According to ML-r2SCAN and r2SCAN+rVV10, KNbSe2 (Cm) has an ε_∞ of 11.1. According to ML-HSEsol, CdGaAlTe4 (C2) has an ε_∞ of 7.68. According to ML-r2SCAN meta-GGA, CaH2 (Pbca) has an electronic contribution to the dielectric constant from r2SCAN of 4.16. At the ML-HSE06, on the structure from r2SCAN level, H6C3N8O6 (C2/c) shows a high-frequency dielectric constant (HSE06) of 2.75. At the ML-r2SCAN meta-GGA level, Rb3AsSe3 (P213) shows an electronic contribution to the dielectric constant from r2SCAN of 3.76. At the ML-HSE06 hybrid DFT level, MgAl2SnN4 (I-42m) shows an ε_∞ of 4.72. According to ML-r2SCAN and HSE06, Li2TaTi2N5 (Cm) has an ε_∞ of 8.7. According to ML-r2SCAN+U and HSE06, RbRa2BiO5 (Immm) has an ε_∞ of 3.80. According to ML-r2SCAN meta-GGA, Na3Ho4AgF16 (P21) has an electronic contribution to the dielectric constant from r2SCAN of 2.27. According to ML-r2SCAN and r2SCAN+rVV10, K2Rb4Li3V3Te4S8 (P-1) has an ε_∞ of 4.83. According to ML-r2SCAN meta-GGA, KZn2(BO3)Br2 (R32) has an ε_∞ of 2.51. At the ML-r2SCAN and r2SCAN+rVV10 level, AsSeF (P21/m) shows an ε_∞ of 5.52. At the ML-r2SCAN meta-GGA level, Tl2SnS4 (P21/c) shows an electronic contribution to the dielectric constant from r2SCAN of 6.96. At the ML-HSE06 hybrid DFT level, Fe2SnCl8 (C2/m) shows an ε_∞ of 3.63. At the ML-r2SCAN and r2SCAN+rVV10 level, K3InP2 (Ibam) shows an ε_∞ of 5.71. At the ML-HSE06 hybrid DFT level, AlCuSiO4 (P2/c) shows an ε_∞ of 3.01. At the ML-r2SCAN meta-GGA level, Li6Al2Se3S3 (C2/m) shows an ε_∞ of 4.07. According to ML-r2SCAN and HSE06, SrAl2Te4 (I422) has an ε_∞ of 6.52. According to ML-r2SCAN and r2SCAN+rVV10, K2Zr3S8 (Cmme) has an ε_∞ of 5.45. At the ML-r2SCAN meta-GGA level, LaAg3P2S8 (C2/c) shows an electronic contribution to the dielectric constant from r2SCAN of 5.70. At the ML-HSE06 hybrid DFT level, AgSrRuO4 (Imma) shows an ε_∞ of 6.14. According to ML-HSE06 hybrid DFT, CoMo2Sb2O10 (C2/c) has an ε_∞ of 4.85. According to ML-r2SCAN and r2SCAN+rVV10, CdTe2 (Pna21) has an ε_∞ of 9.8. At the ML-HSE06 hybrid DFT level, NaAg3Te2 (R-3m) shows an ε_∞ of 8.6.